Machine-learning estimates, not calculations

[ML-estimated r2SCAN+rVV10] hexagonal PtSn(101̄1) covered by hexagonal Cd(0001): separation work = 2 J m⁻²
[ML-estimated r2SCAN+rVV10] cubic LaPd₃(100) covered by tetragonal BaNb₄O₆(001): separation work = 2.65 J m⁻²
[ML-estimated r2SCAN+rVV10] hexagonal TlInS₂(0001) covered by hexagonal BN(0001): separation work = 0.23 J m⁻²
[ML-estimated r2SCAN+rVV10] TiSi₂(111) [Fddd] covered by fcc Cu(100): separation work = 2.89 J m⁻²
[ML-estimated r2SCAN+rVV10] cubic SrTe(100) covered by fcc Al(111) (remark: this method failed a lab check: work of separation): separation work = 0.48 J m⁻²
[ML-estimated r2SCAN+rVV10] fcc Pd(111) covered by trigonal Ta₂C(101̄0): separation work = 5.71 J m⁻²
[ML-estimated r2SCAN+rVV10] Pm-3m HoTl(110) on R-3m RbNdO2(0001) (remark: this method failed a lab check: work of separation): separation work = 0.43 J m⁻²
[ML-estimated r2SCAN+rVV10] P-3m1 HfS2(0001) on Cmc21 Ag2GeS3(100): separation work = 0.26 J m⁻²
[ML-estimated r2SCAN+rVV10] fcc Al(111) covered by cubic TbHg(100): separation work = 2.3 J m⁻²
[ML-estimated r2SCAN+rVV10] rock-salt TbAs(100) covered by fcc Al(110): separation work = 1.15 J m⁻²
[ML-estimated r2SCAN+rVV10] tetragonal CaO₂(001) covered by cubic CeO₂(111): separation work = 0.75 J m⁻²
[ML-estimated r2SCAN+rVV10] rhombohedral RbLaS₂(101̄4) covered by A15 Nb₃Au(110) (remark: this method failed a lab check: work of separation): separation work = 1.29 J m⁻²
[ML-estimated r2SCAN+rVV10] I4/mmm In(001) on P42/mnm MoO2(001): separation work = 1.06 J m⁻²
[ML-estimated r2SCAN+rVV10] cubic MgAg(100) covered by monoclinic TaS₃(102̄): separation work = 1.62 J m⁻²
[ML-estimated r2SCAN+rVV10] R-3 Pd20Te7(11-20) on R-3m La2GeI2(0001) (remark: this method failed a lab check: work of separation): separation work = 0.45 J m⁻²
[ML-estimated r2SCAN+rVV10] L12 HfIr₃(111) covered by oP₁₀-CrB₄(001): separation work = 5.2 J m⁻²
[ML-estimated r2SCAN+rVV10] Fm-3m ScSb(100) on Pm-3m Pd3Sn(111): separation work = 1.8 J m⁻²
[ML-estimated r2SCAN+rVV10] tetragonal Ca₂ZnN₂(110) covered by orthorhombic Rb₂S₃(110): separation work = 0.38 J m⁻²
[ML-estimated r2SCAN+rVV10] P63/mmc NiSb(10-11) on P63/mmc NiAs(10-10): separation work = 2 J m⁻²
[ML-estimated r2SCAN+rVV10] P63mc CuI(10-10) on Pnma BiF3(100): separation work = 0.37 J m⁻²
[ML-estimated r2SCAN+rVV10] C40 TaGe₂(101̄0) covered by 1T-PtTe₂(0001): separation work = 1.32 J m⁻²
[ML-estimated r2SCAN+rVV10] P4/nmm BiOBr(001) on I-4 Cu2ZnSnSe4(100): separation work = 0.26 J m⁻²
[ML-estimated r2SCAN+rVV10] fcc Ni(100) covered by A15 Nb₃Au(100): separation work = 4.19 J m⁻²
[ML-estimated r2SCAN+rVV10] rhombohedral RbDyO₂(101̄4) covered by orthorhombic BaCl₂(001): separation work = 0.64 J m⁻²
[ML-estimated r2SCAN+rVV10] cubic Mg₂Ge(110) covered by B2 TbMg(100) (remark: this method failed a lab check: work of separation): separation work = 1.88 J m⁻²
[ML-estimated r2SCAN+rVV10] monoclinic Pt₆Si₅(001) covered by cubic ScPt(111): separation work = 3.06 J m⁻²
[ML-estimated r2SCAN+rVV10] P63/mmc Os(10-10) on R-3 ZnSnF6(01-12) (remark: this method failed a lab check: work of separation): separation work = 0.63 J m⁻²
[ML-estimated r2SCAN+rVV10] hexagonal AlN(112̄0) covered by cubic ZrRh₃(110) (remark: this method failed a lab check: work of separation): separation work = 2.49 J m⁻²
[ML-estimated r2SCAN+rVV10] tetragonal NdOBr(001) covered by fcc Th(100) (remark: this method failed a lab check: work of separation): separation work = 0.55 J m⁻²
[ML-estimated r2SCAN+rVV10] tetragonal Cu₂WS₄(001) covered by orthorhombic ZrPtGe(100) (remark: this method failed a lab check: work of separation): separation work = 2.09 J m⁻²
[ML-estimated r2SCAN+rVV10] hexagonal InGaO₃(112̄0) covered by perovskite Ti₃AlC(110) (remark: this method failed a lab check: work of separation): separation work = 3.84 J m⁻²
[ML-estimated r2SCAN+rVV10] Imm2 SrSi6N8(110) on C2/c Lu2SiO5(20-1): separation work = 2.31 J m⁻²